# Values estimated by a neural network for possibly hypothetical materials

KSbO$_{3}$/BaZr$_{0.25}$Ti$_{0.75}$O$_{3}$ heterojunction, pseudomorphic on LaAlO$_{3}$(001) by an ML model of a dielectric-dependent hybrid + SOC (remark: this method failed a lab check) => conduction band offset E$_{c}$(BaZr$_{0.25}$Ti$_{0.75}$O$_{3}$) − E$_{c}$(KSbO$_{3}$) 2.18 eV
ScZr4As5 (Immm) by ML-HSE06 hybrid DFT => predicted E$_{g}$ 0.00 eV
BeS$_{2}$Zn (No. 160), Li incorporated on the Be sublattice (Li$_{Be}$) by an ML model of the study of a defect (r2SCAN, against HSE06's band edges, with one trapped carrier's self-interaction removed) (remark: further charges may be stable) => ΔH$_{f}$ of the defect at E$_{F}$ = E$_{VBM}$ + E$_{g}$/2 in its most favorable growth limit -0.49 eV
BL HfSiTe$_{4}$ by ML-r2SCAN+rVV10 (remark: this method failed a lab check) => ideal work of separation 0.336 J/m2
Hg$_{3}$I$_{2}$S$_{2}$ (No. 74) by ML-r2SCAN+rVV10 => hole effective mass 1.41 m_0
BiPt$_{5}$Se$_{3}$ (No. 7), (102) facet by ML-r2SCAN meta-GGA => electron work function 4.88 eV
Ca$_{4}$Ge$_{4}$Li$_{2}$O$_{13}$ (No. 2), (001) facet by ML-r2SCAN+U => ionization potential (IP) 6.18 eV
amorphous As65Al35 oxynitride with 27% N by an ML model of a learned potential => specific mass 3.77 g/cm³
Ba$_{2}$O$_{4}$Sn (No. 139), (101) facet, from the bulk band edges by ML-r2SCAN meta-GGA => ionization potential (IP) 4.28 eV
Cs$_{3}$La$_{3}$O$_{14}$Si$_{4}$ (No. 159), (2$\bar{1}$$\bar{1}$2) facet by ML-r2SCAN meta-GGA => ionization potential (IP) 4.63 eV
amorphous Ge55B37Sr8 oxide by ML-r2SCAN with HSE06's shift (remark: a learned potential made the glass; this method failed a lab check) => predicted Tauc gap 5.24 eV
Ga$_{2}$GeNi$_{3}$O$_{8}$ (No. 198) by ML-r2SCAN+U => incompressibility 203 GPa
Cs$_{3}$KMg$_{6}$Se$_{8}$ (No. 1) by ML-r2SCAN meta-GGA => ion-clamped dielectric constant (r²SCAN) 3.88
Li$_{5}$LuO$_{4}$ (No. 10) by ML-r2SCAN meta-GGA => m$_{e}$* 0.71 m_0
Ag3GeBiTeS4 (P-1), neutral Ag vacancy, Ag-rich by ML-r2SCAN meta-GGA => defect formation energy 0.57 eV
film of cubic TiN (100) on trirutile MgTa$_{2}$O$_{6}$ (101) by ML-r2SCAN+rVV10 with HSE06 band edges (remark: this method failed a lab check) => n-type Schottky barrier height 0.36 eV